Surrogate-model predictions

orthorhombic HfO2 [Pca21], S_{O}-W_{Hf} associate; ML-predicted HSE06; association energy for Fermi level at the conduction band minimum (> 0 is attractive) 0.81 eV